Surrogate-model predictions

ML-predicted r2SCAN+rVV10 gives Cu(100) grown on TbZn(111) a work of separation per unit area of 2.74 J m-2.

ML-predicted r2SCAN+rVV10 gives PtCoO2(0001) grown on BaWO4(112) (remark: this method failed a lab check: work of separation) a work of separation per unit area of 1.86 J m-2.

ML-predicted r2SCAN+rVV10 predicts that rhombohedral LaAlO3(11-20) grown on NaCl(110) has a work of separation per unit area of 0.76 J m-2.

ML-predicted r2SCAN+rVV10 predicts that Fd-3m YIr2(100) on R-3m LiRhO2(0001) (remark: this method failed a lab check: work of separation) has a work of separation per unit area of 2.11 J m-2.

ML-predicted r2SCAN+rVV10 predicts that Cu(100) grown on ScN(100) (remark: this method failed a lab check: work of separation) has a work of separation per unit area of 1.59 J m-2.

ML-predicted r2SCAN+rVV10 gives NbSe2(0001) grown on Pb3O4(110) (remark: this method failed a lab check: work of separation) a work of separation per unit area of 0.36 J m-2.

ML-predicted r2SCAN+rVV10 predicts that Fm-3m TaN(100) on R3m MoS2(0001) (remark: this method failed a lab check: work of separation) has a work of separation per unit area of 1.09 J m-2.

ML-predicted r2SCAN+rVV10 gives P4/mmm MnPd(001) on P63/mmc Al5C3N(0001) (remark: this method failed a lab check: work of separation) a work of separation per unit area of 1.79 J m-2.

ML-predicted r2SCAN+rVV10 predicts that ScF3(110) grown on ZrMo2O8(001) has a work of separation per unit area of 0.93 J m-2.

ML-predicted r2SCAN+rVV10 predicts that ThTe(111) grown on Sc2Si2O7(110) (remark: this method failed a lab check: work of separation) has a work of separation per unit area of 1.51 J m-2.

ML-predicted r2SCAN+rVV10 predicts that P213 RhSi(110) on Fm-3m PbF2(110) (remark: this method failed a lab check: work of separation) has a work of separation per unit area of 0.58 J m-2.

ML-predicted r2SCAN+rVV10 predicts that P4/nmm ZrSiS(001) on P42/nmc Zn3P2(001) (remark: this method failed a lab check: work of separation) has a work of separation per unit area of 0.66 J m-2.